Predictions of a model fitted to DFT for known or invented materials.

ML-DFT (r2SCAN) gives perovskite YScO<sub>3</sub> a bulk modulus −V(∂P/∂V) of 179 GPa.